Estimates for ideal, clean interfaces

Task: estimate the surrogate r²SCAN+rVV10 result for Fd-3m ZrMo<sub>2</sub>(100) on a P6<sub>3</sub>/mmc Hf(0001) substrate.
Answer: work of interfacial separation 4.19 J m-2

Q: What does surrogate r²SCAN+rVV10 give for Fm-3m Ag(100) on a Pm-3m HfRu(111) substrate?
A: The work of interfacial separation is 2.76 J m-2.